These notes report only estimates from a machine-learned model of what the named methods would give, not calculations or measurements. Some random noise has been added.

Here the relaxed interfacial work of separation for NiAl (110) bonded to NiSi2 (110) (fluorite type) with an amount of C equivalent to 0.44 ML in between (remark: not checked against measurements) is given by ML-predicted DFT-r2SCAN as 1.7 J m-2.
The predicted relaxed separation work (lower of the values for leaving the impurity on the film or on the substrate) for the CoAl (110)-on-MoB2 (10-14) (rhombohedral MoB2 type) interface carrying 7.1e14 N atoms per square centimetre (remark: not checked against measurements), using ML-predicted DFT-r2SCAN, is about 2.5 J m-2.
ML-predicted r2SCAN+rVV10 relaxed work of separation (cost per unit area of detaching the film, with the impurity on the more favourable face) for an interface holding an amount of Al equivalent to 1/3 ML between Rh (111) and CoSi (001) (FeSi type) (remark: this method has passed no lab check, and failed one on pairs that react): 3.5 J m-2.
With ML-predicted DFT-r2SCAN, the work of separation (relaxed separated slabs minus the joined interface, per unit area, with the impurity on its preferred side) for In (101) in contact with CoSi2 (110) (fluorite type) across an interface containing H at 11.0 atoms per nm² (remark: not checked against measurements) is 0.5 J m-2.
In the case of the Au (001)/Si-terminated CoSi (111) (FeSi type) junction incorporating 0.62 ML of Cl (remark: not checked against measurements), the work of separation from ML-predicted DFT-r2SCAN is 0.2 J m-2.
For reference, the ML-predicted r2SCAN+rVV10 interfacial work of separation for an interface holding 12.5 F atoms per square nanometre between Au (111) and Pd-terminated PdCoO2 (0001) (delafossite type) (remark: this method has passed no lab check, and failed one on pairs that react) is about 2.1 J m-2.
System: an interface holding H impurities at 1.3e15 cm⁻² between Ti (0001) and VSi-terminated V3Si (001) (A15 type) (remark: not checked against measurements); functional: ML-predicted DFT-r2SCAN; interfacial work of separation (both surfaces relaxed, impurity retained by the one that binds it more strongly): 2.9 J m-2.
In the case of an interface holding 4.1 O atoms per square nanometre between Mg (0001) and TiN (001) (rock salt type) (remark: not checked against measurements), the work of separation (relaxed separated slabs minus the joined interface, per unit area, with the impurity on its preferred side) from ML-predicted DFT-r2SCAN is about 1.17 J m-2.
